Machine-learning estimates for possibly hypothetical materials.

Calculations on Os₃Cr on amorphous Al₂O₃ with ML-r2SCAN (remark: a learned potential made the glass; this method failed a lab check) yield an effective work function of 4.52 eV.
Calculations on In3Co on amorphous HfO2 with ML-r2SCAN (remark: a learned potential made the glass; this method failed a lab check) yield an effective work function of 4.01 eV.
Calculations on ZrCd on amorphous HfO₂ with ML-r2SCAN (remark: a learned potential made the glass; this method failed a lab check) yield an effective work function of 3.56 eV.
Calculations on crystalline MoTaN₂ on amorphous Al₂O₃ with ML-r2SCAN (remark: a learned potential made the glass; this method failed a lab check) yield an effective work function of 4.86 eV.
With ML-r2SCAN, we obtain for Fe₃Cd on amorphous ZrO₂, with 4.5 O/nm² at the interface (remark: a learned potential made the glass; this method failed a lab check) an effective work function of 4.45 eV.
Calculations on crystalline YCdN2 on amorphous Al2O3 with 4.5 O/nm² between them with ML-r2SCAN (remark: a learned potential made the glass; this method failed a lab check) yield an effective work function of 4.33 eV.
With ML-r2SCAN, we obtain for Re₃Be on amorphous ZrO₂ (remark: a learned potential made the glass; this method failed a lab check) an effective work function of 4.12 eV.
Calculations on N3Ti on amorphous ZrO2 with ML-r2SCAN (remark: a learned potential made the glass; this method failed a lab check) yield an effective work function of 4.06 eV.
With ML-r2SCAN, we obtain for RhSc on amorphous ZrO₂ (remark: a learned potential made the glass; this method failed a lab check) an effective work function of 3.72 eV.
With ML-r2SCAN, we obtain for WZn on amorphous Al₂O₃ (remark: a learned potential made the glass; this method failed a lab check) an effective work function of 3.94 eV.
Calculations on crystalline Al3Tc on amorphous HfSiO4 with 2 O/nm² between them with ML-r2SCAN (remark: a learned potential made the glass; this method failed a lab check) yield an effective work function of 4.15 eV.
Calculations on crystalline PtTaN2 on amorphous HfSiO4 with 4.5 O/nm² between them with ML-r2SCAN (remark: a learned potential made the glass; this method failed a lab check) yield an effective work function of 5.31 eV.
Calculations on crystalline V₃Pt on amorphous HfO₂ with ML-r2SCAN (remark: a learned potential made the glass; this method failed a lab check) yield an effective work function of 4.00 eV.
Calculations on Ru3Mg on amorphous SiO2 with ML-r2SCAN (remark: a learned potential made the glass; this method failed a lab check) yield an effective work function of 3.50 eV.
Calculations on CrTi on amorphous HfSiO₄ with ML-r2SCAN (remark: a learned potential made the glass; this method failed a lab check) yield an effective work function of 3.94 eV.
With ML-r2SCAN, we obtain for Tl on amorphous HfO2 with 4.5 O/nm² between them (remark: a learned potential made the glass; this method failed a lab check) an effective work function of 4.92 eV.